Surrogate-model predictions for known or invented materials

ML-DFT-r2SCAN predicts that Cu2SrGeSe4 in P3_121, No. 152 (T = 300 K) has a percentage of κ_lat carried by phonon coherences of 17. ML-DFT-r2SCAN gives TiLaKOF6 in P2_1, No. 4 (T = 300 K) a percentage of κ_lat carried by phonon coherences of 35. ML-r2SCAN+rVV10 predicts that SrCuSbS3 in Pmn21 (at 300 K) has a percentage of κ_lat carried by phonon coherences of 22. ML-DFT-r2SCAN predicts that SnZnCaSO6 in Cmce, No. 64 (T = 300 K) has a percentage of κ_lat carried by phonon coherences of 29. ML-r2SCAN+rVV10 predicts that Ga2AlSb3 in I-4m2 (at 300 K) has a percentage of κ_lat carried by phonon coherences of 0. ML-r2SCAN+rVV10 predicts that GaGeSe3 in R-3, No. 148 (T = 300 K) has a percentage of κ_lat carried by phonon coherences of 8. ML-r2SCAN+rVV10 gives C2H7CuNO6P2 in P2_1/c, No. 14 (T = 300 K) a percentage of κ_lat carried by phonon coherences of 28. ML-DFT-r2SCAN predicts that SrAg2GeO4 in P-3c1, No. 165 (T = 300 K) has a percentage of κ_lat carried by phonon coherences of 24.